Machine-learning estimates, not calculations

{"compound": "P63/mmc La(0001) on Pm-3m KHgF3(110)", "method": "ML-predicted r2SCAN+rVV10", "remark": "this method failed a lab check: work of separation", "work of interfacial separation [J m⁻²]": 4.66}
{"compound": "SrZn₂P₂(101̄1)/AgAlS₂(110) interface", "method": "ML-predicted r2SCAN+rVV10", "work of interfacial separation [J m⁻²]": 0.53}
{"compound": "ScPt₃(111)/InGaO₃(0001) interface", "method": "ML-predicted r2SCAN+rVV10", "remark": "this method failed a lab check: work of separation", "work of interfacial separation [J m⁻²]": 1.99}
{"compound": "P63/mmc Nb4AlC3(0001) on R-3 CaSnO3(01-12)", "method": "ML-predicted r2SCAN+rVV10", "remark": "this method failed a lab check: work of separation", "work of interfacial separation [J m⁻²]": 2.55}
{"compound": "C2/m Ti8Se3(001) on Fddd Sc2Se3(001)", "method": "ML-predicted r2SCAN+rVV10", "remark": "this method failed a lab check: work of separation", "work of interfacial separation [J m⁻²]": 1.44}
{"compound": "Tl(0001) in contact with MoO₂(1̄01)", "method": "ML-predicted r2SCAN+rVV10", "remark": "this method has passed no lab check, and failed one on pairs that react", "work of separation (WoS) [J m⁻²]": 0.67}
{"compound": "RbYS₂(101̄1)/Li₂Te(111) interface", "method": "ML-predicted r2SCAN+rVV10", "work of interfacial separation [J m⁻²]": 0.43}
{"compound": "I4/mmm TiH2(101) on Fm-3m Ac(111)", "method": "ML-predicted r2SCAN+rVV10", "work of interfacial separation [J m⁻²]": 1.62}